Estimates, from a fitted model

Columns: ML-estimated formation enthalpy [eV/atom]; ML-estimated thermal conductivity [W/(m K)]
SmIr | -0.64 28.2
YbPb3I3Br12 | -0.85 0.424
cesium lithium lanthanum chloride (Cs2LiLaCl6) | -2.51 0.67
LiH3SeO5 | -1.20 1.27
K3TlCl6 | -1.70 0.84
Rb2CdMo2O8 | -2.05 1.32
Gd0.94Eu0.06CoO2.968 | -2.60 4.62
Si0.94Sn0.06 | -0.02 31.3
Zr4Ga2O [#227] | -1.30 5.8
Hg3Se2F2 | -0.89 0.475
BeMoO4 | -2.32 4.80
Ru3Se | -0.06 8.8
KTaMgH12O10 | -1.56 1.13
CoSn3Cl8 | -1.09 0.67
GaF2 | -2.61 3.68
Zn3Bi2 | -0.02 1.81
ZnNi2 | -0.19 49.8
HfZn | -0.29 27.3
TaFe3 | -0.10 21.3
Ti0.9C0.1N0.96 | -1.66 39.0
ClReO4 | -1.10 2.32
CaH4SeO6 | -1.48 1.37
RbLi2B6S10Br | -0.85 1.90
trilithium hexafluoroferrate (Li3FeF6) | -2.95 3.29
ZnHg2Cl6 | -0.97 0.56
scandium sesquiselenide (Sc2Se3) | -1.91 2.88
Ti3H | -0.23 13.6
Gd0.96Er0.04CoO2.968 | -2.61 4.70
Se2Ga | -0.61 2.09
V2Mg5Pb3O16 | -2.21 2.58
BiC | 0.46 15.4
CrS6N6 | 0.36 3.55